Estimates for ideal, clean interfaces

P6/mmm YGa₂(112̄0)/Fm3̄m Al(111) interface by ML-estimated r2SCAN+rVV10 => work per unit area to separate the interface into two free surfaces 1.99 J/m^2
Cmmm Nb₅B₆(010)/Fd3̄m Ge(100) interface by ML-estimated r2SCAN+rVV10 (remark: this method failed a lab check: work of separation) => work per unit area to separate the interface into two free surfaces 3.21 J/m^2
P6₃/mmc Hf(101̄1)/Pm3̄m CuAu₃(100) interface by ML-estimated r2SCAN+rVV10 => work per unit area to separate the interface into two free surfaces 4.22 J/m^2
Fm-3m InTe(111) on Fm-3m LuS(100) by ML-estimated r2SCAN+rVV10 => work per unit area to separate the interface into two free surfaces 1.26 J/m^2
F4̄3m CdTe(110)/P4₂/mnm ZnF₂(100) interface by ML-estimated r2SCAN+rVV10 => work per unit area to separate the interface into two free surfaces 0.47 J/m^2
P6₃/mmc PdTe(101̄0)/P3̄m1 Mg₃Sb₂(101̄1) interface by ML-estimated r2SCAN+rVV10 (remark: this method failed a lab check: work of separation) => work per unit area to separate the interface into two free surfaces 0.58 J/m^2
Pm-3m CuAu3(111) on P63/mmc Sr(0001) by ML-estimated r2SCAN+rVV10 => work per unit area to separate the interface into two free surfaces 2.31 J/m^2
Imma Zn₂SnO₄(011) [spinel (111)]/Imma BaPbO₃(110) interface by ML-estimated r2SCAN+rVV10 => work per unit area to separate the interface into two free surfaces 1.91 J/m^2